Compound, Symmetry, Method, Remark, Maximum zone-center phonon frequency (no LO-TO splitting) [1/cm]
C16H15NO, P1, ML-r2SCANh, without LO-TO splitting, 3199